Estimates, from a fitted model

Columns: ML-estimated total thermal conductivity [W/m·K]; ML-estimated thermal expansion coefficient α [10⁻⁶/K]; ML-estimated bulk modulus [GPa]
Cd₂BaO₃ (No. 166): 2.6 14 103
In₀.₈₅Al₀.₁₅S: 1.8 14 36.1
TmP: 10 10 99
YMg₂Bi₂: 3.6 13 43.2
Pm-3m BaP: 1.9 14 36.7
YFeBi: 2.7 13 75
Co₁.₁CuGe₀.₉S₄: 2.5 12 79
OsCl2: 11 16 34.7
Ho₂Hf₁.₉Ti₀.₁O₇: 1.6 8 178
Ca₂MnSb₂ (No. 36): 1.8 15 40.3
CuTl₃Te₂: 0.52 20 25.5
Ba₄TbBi₃O₁₀: 0.9 13 59
Rb₀.₀₂K₀.₉₈Cl: 4.9 39 18.0
SmPt₄P₂: 7.6 11 184
Ta₆In₄Pt₃S₂₄: 3.7 11 42.4
Mg₂TaAs₃: 2.9 10 72